Predictions of a model fitted to DFT for known or invented materials

[ML-r2SCAN+rVV10] Tl(0001)–Ta₃N₅(011) (pseudobrookite structure) interface (remark: this method failed a lab check): reversible work per unit area to separate the interface into two free surfaces = 0.68 J/m2
[ML-r2SCAN+rVV10] Pt(001)–WO₃(010) (monoclinic tungsten trioxide structure) interface (remark: this method failed a lab check): reversible work per unit area to separate the interface into two free surfaces = 0.61 J/m2
[ML-r2SCAN+rVV10] TiAl(101)–LaScO₃(100) (orthorhombic perovskite structure) interface (remark: this method failed a lab check): reversible work per unit area to separate the interface into two free surfaces = 1.77 J/m2
[ML-r2SCAN+rVV10] Cu(111)–CaCO₃(101̄4) (calcite structure) interface (remark: this method failed a lab check): reversible work per unit area to separate the interface into two free surfaces = 0.59 J/m2